Estimated by a model fitted to DFT

rhombohedral KPrO2(10-14) covered by hexagonal Tm(10-10) | surrogate r2SCAN+rVV10 (remark: this method failed a lab check: work of separation) | work of separation (WoS): 0.95 J m⁻²
tetragonal ZnGa2S4(100) covered by tetragonal ZrSiSe(001) | surrogate r2SCAN+rVV10 (remark: this method failed a lab check: work of separation) | work of separation (WoS): 0.26 J m⁻²
cubic Ta(110) covered by hexagonal WN(10-10) | surrogate r2SCAN+rVV10 | work of separation (WoS): 4.43 J m⁻²
Si-terminated RuSi(111)/In(101) interface | surrogate r2SCAN+rVV10 (remark: this method has passed no lab check, and failed one on pairs that react) | interfacial cleavage energy: 1.6 J m⁻²
cubic TbN(100) covered by cubic ZrRh3(100) | surrogate r2SCAN+rVV10 (remark: this method failed a lab check: work of separation) | work of separation (WoS): 2.67 J m⁻²
TaN(10-10) (P-62m) covered by cubic Ag(100) | surrogate r2SCAN+rVV10 | work of separation (WoS): 2.59 J m⁻²
cubic KBr(110) covered by tetragonal LuPO4(100) | surrogate r2SCAN+rVV10 | work of separation (WoS): 0.46 J m⁻²
Fm-3m PaAs(100) on I4/mmm Sr3Ti2O7(001) | surrogate r2SCAN+rVV10 (remark: this method failed a lab check: work of separation) | work of separation (WoS): 2.1 J m⁻²
hexagonal Sm(0001) covered by orthorhombic CaTi2O4(010) | surrogate r2SCAN+rVV10 | work of separation (WoS): 2.53 J m⁻²
tetragonal CuAl2(101) covered by cubic MgAg(110) | surrogate r2SCAN+rVV10 | work of separation (WoS): 2.06 J m⁻²
Fm-3m NiSi2(110) on P21/m HfSe3(10-1) | surrogate r2SCAN+rVV10 (remark: this method failed a lab check: work of separation) | work of separation (WoS): 0.73 J m⁻²
Fd-3m LuRh2(110) on P4/mmm FePt(001) | surrogate r2SCAN+rVV10 | work of separation (WoS): 4.18 J m⁻²
tetragonal CuGaSe2(101) covered by tetragonal Sn(110) | surrogate r2SCAN+rVV10 (remark: this method failed a lab check: work of separation) | work of separation (WoS): 0.68 J m⁻²
cubic LaH2(110) covered by tetragonal TiAl(001) | surrogate r2SCAN+rVV10 | work of separation (WoS): 1.71 J m⁻²
Li(110) on V-ended V3Si(001) (A15 structure) | surrogate r2SCAN+rVV10 (remark: this method has passed no lab check, and failed one on pairs that react) | interfacial cleavage energy: 1.97 J m⁻²
Fm-3m Pt(110) on F-43m BeTe(111)B | surrogate r2SCAN+rVV10 (remark: this method failed a lab check: work of separation) | work of separation (WoS): 2.47 J m⁻²
hexagonal La(0001) covered by orthorhombic AuSn4(110) | surrogate r2SCAN+rVV10 | work of separation (WoS): 2.68 J m⁻²
P42/mnm SnO2(100) on Pn-3m Ag2O(110) | surrogate r2SCAN+rVV10 | work of separation (WoS): 1.31 J m⁻²
hexagonal NiAs(10-11) covered by tetragonal MoSi2(101) | surrogate r2SCAN+rVV10 | work of separation (WoS): 2.65 J m⁻²
P4/mbm YB4(001) on P-421c Pd4S(001) | surrogate r2SCAN+rVV10 | work of separation (WoS): 4.33 J m⁻²
SiO2(101) (I-42d) covered by rhombohedral HgIn(01-12) | surrogate r2SCAN+rVV10 (remark: this method failed a lab check: work of separation) | work of separation (WoS): 1.52 J m⁻²
hexagonal MoN(10-10) covered by cubic Co2FeSi(100) | surrogate r2SCAN+rVV10 | work of separation (WoS): 4.21 J m⁻²
trigonal IrGe4(10-11) covered by tetragonal TiAl(001) | surrogate r2SCAN+rVV10 | work of separation (WoS): 3.85 J m⁻²
hexagonal LaSeF(10-12) covered by trigonal Ge2Sb2Te5(0001) | surrogate r2SCAN+rVV10 | work of separation (WoS): 0.41 J m⁻²
RhSi(110)/Sc(0001) interface | surrogate r2SCAN+rVV10 (remark: this method has passed no lab check, and failed one on pairs that react) | interfacial cleavage energy: 3.72 J m⁻²
tetragonal LaOF(001) covered by cubic YSe(100) | surrogate r2SCAN+rVV10 (remark: this method failed a lab check: work of separation) | work of separation (WoS): 1.43 J m⁻²
Pm-3m VIr3(100) on I41/a CaZnF4(001) | surrogate r2SCAN+rVV10 (remark: this method failed a lab check: work of separation) | work of separation (WoS): 1.79 J m⁻²
polar orthorhombic hafnia-type HfO2(210)/AgMg(110) interface | surrogate r2SCAN+rVV10 (remark: this method failed a lab check: a work of adhesion's change between two substrates) | interfacial cleavage energy: 1.32 J m⁻²
Pnma NiSi(001) on Fm-3m HgPo(100) | surrogate r2SCAN+rVV10 | work of separation (WoS): 1.66 J m⁻²
Pm-3n Mo3Si(100) on Fm-3m Tl2PtCl6(111) | surrogate r2SCAN+rVV10 (remark: this method failed a lab check: work of separation) | work of separation (WoS): 1.69 J m⁻²
Fm-3m YB12(111) on Fd-3m LaRu2(111) | surrogate r2SCAN+rVV10 | work of separation (WoS): 4.54 J m⁻²
orthorhombic TiGe2(111) covered by cubic ScAl3(100) | surrogate r2SCAN+rVV10 | work of separation (WoS): 2.06 J m⁻²